Estimates for ideal, clean interfaces

[estimated r2SCAN+rVV10] bcc Nb (110)/orthorhombic TiSi (210): work of separation = 3.74 J m⁻²
[estimated r2SCAN+rVV10] tetragonal TaO₂ (100)/orthorhombic PtGe₂ (110): work of separation = 0.45 J m⁻²
[estimated r2SCAN+rVV10] trigonal Te (101̄0)/stannite Cu₂CdSnTe₄ (101): work of separation = 0.38 J m⁻²
[estimated r2SCAN+rVV10] tetragonal Nb₅Se₄ (110)/rhombohedral Ba₂NF (101̄4) (remark: this method failed a lab check: work of separation): work of separation = 1.11 J m⁻²
[estimated r2SCAN+rVV10] Pb (001)–TaB (111) interface (remark: this method has passed no lab check, and failed one on pairs that react): work of separation = 1.82 J m⁻²
[estimated r2SCAN+rVV10] cubic ZrN (100)/rhombohedral AgScO₂ (0001) (remark: this method failed a lab check: work of separation): work of separation = 1.5 J m⁻²
[estimated r2SCAN+rVV10] fcc Al (110)/tetragonal Cu₂S (102) (remark: this method failed a lab check: work of separation): work of separation = 1.54 J m⁻²
[estimated r2SCAN+rVV10] tetragonal MoO₂ (100)/cubic CoSi₂ (111): work of separation = 1.56 J m⁻²
[estimated r2SCAN+rVV10] cubic AcH₂ (111)/hexagonal SrPd₅ (0001): work of separation = 3.24 J m⁻²
[estimated r2SCAN+rVV10] antifluorite Rh₂P (110)/tetragonal MnF₂ (100) (remark: this method failed a lab check: work of separation): work of separation = 0.55 J m⁻²
[estimated r2SCAN+rVV10] C49 ZrSi₂ (021)/tetragonal TaMoN (001): work of separation = 1.6 J m⁻²
[estimated r2SCAN+rVV10] TiSi₂ (111) (Fddd)/fcc Ag (100): work of separation = 1.84 J m⁻²
[estimated r2SCAN+rVV10] Zr(0001) on TaN(11−20) (ε-TaN structure) (remark: this method has passed no lab check, and failed one on pairs that react): work of separation = 4.12 J m⁻²
[estimated r2SCAN+rVV10] trigonal HfTe₂ (0001)/β-Ba₂TiO₄ (101̄) (remark: this method failed a lab check: work of separation): work of separation = 0.46 J m⁻²
[estimated r2SCAN+rVV10] monoclinic Ta₂Se₃ (101̄)/tetragonal W₅Si₃ (100): work of separation = 1.39 J m⁻²
[estimated r2SCAN+rVV10] hexagonal WS₂ (0001)/orthorhombic ScAlN₂ (110) [wurtzite (10-10)]: work of separation = 0.58 J m⁻²
[estimated r2SCAN+rVV10] cubic Ca (110)/AlB2-type ThNi₂ (101̄0): work of separation = 2.89 J m⁻²
[estimated r2SCAN+rVV10] TiSi₂ (001) (Fddd)/cubic GaAs (111)A (remark: this method failed a lab check: work of separation): work of separation = 1.45 J m⁻²
[estimated r2SCAN+rVV10] cubic V₃Sn (110)/cubic BaSnO₃ (110) (remark: this method failed a lab check: work of separation): work of separation = 3.91 J m⁻²
[estimated r2SCAN+rVV10] tetragonal Mn₂Au (001)/orthorhombic SnS (100) (remark: this method failed a lab check: work of separation): work of separation = 1.63 J m⁻²
[estimated r2SCAN+rVV10] orthorhombic Sc₂S₃ (001)/orthorhombic TlF (100): work of separation = 0.34 J m⁻²
[estimated r2SCAN+rVV10] C15 NdPt₂ (100)/cubic CuBr (100) (remark: this method failed a lab check: work of separation): work of separation = 2.06 J m⁻²
[estimated r2SCAN+rVV10] tetragonal V₈N (100)/tetragonal CuGaTe₂ (110) (remark: this method failed a lab check: work of separation): work of separation = 2.71 J m⁻²
[estimated r2SCAN+rVV10] wolframite InNbO₄ (110)/TiO₂ (101) (I4₁/amd): work of separation = 1.26 J m⁻²